Learned estimates of DFT results for materials that may not exist.

SnPt<sub>3</sub>Ca<sub>2</sub>P<sub>4</sub> (P-4m2) by ML-DFT-r2SCAN → ε″ (interband, 1.5 eV) 16.2
AlZn<sub>2</sub>Sr<sub>3</sub> (P-3m1) by ML-DFT-r2SCAN → ε″ (interband, 1.5 eV) 12.4
AgRu3Ir4 (P4/mmm) by ML-DFT-r2SCAN → ε″ (interband, 1.5 eV) 53.9
Rh<sub>5</sub>Ga<sub>2</sub> (C2/c) by ML-DFT-r2SCAN → ε″ (interband, 1.5 eV) 46.3
GaCu<sub>2</sub>Ru<sub>2</sub> (P4/mbm) by ML-DFT-r2SCAN → ε″ (interband, 1.5 eV) 39.0
Al<sub>5</sub>GaSr<sub>6</sub> (Cmmm) by ML-DFT-r2SCAN → ε″ (interband, 1.5 eV) 20.5
Pt<sub>4</sub>Ni<sub>3</sub>W<sub>2</sub> (C2/m) by ML-DFT-r2SCAN → ε″ (interband, 1.5 eV) 38.1
PtIn<sub>2</sub>TbBa (P-62m) by ML-DFT-r2SCAN → ε″ (interband, 1.5 eV) 22.4
RhNi2 (Fd-3m) by ML-DFT-r2SCAN → ε″ (interband, 1.5 eV) 37.4
Ga<sub>2</sub>Hf (I4<sub>1</sub>/amd) by ML-DFT-r2SCAN → ε″ (interband, 1.5 eV) 27.0
Au<sub>3</sub>Pt (R-3m) by ML-DFT-r2SCAN → ε″ (interband, 1.5 eV) 16.1
MgHf2Rh2 (I4/mmm) by ML-DFT-r2SCAN → ε″ (interband, 1.5 eV) 16.9
MnZrSb (Pmmn) by ML-DFT-r2SCAN → ε″ (interband, 1.5 eV) 23.1
BiSbTe (P3) by ML-r2SCAN+rVV10 → ε″ (interband, 1.5 eV) 42.4
CaRh (Cmcm) by ML-DFT-r2SCAN → ε″ (interband, 1.5 eV) 16.8
Au<sub>3</sub>CaBa<sub>2</sub>As<sub>4</sub> (P-4m2) by ML-r2SCAN+rVV10 → ε″ (interband, 1.5 eV) 9.3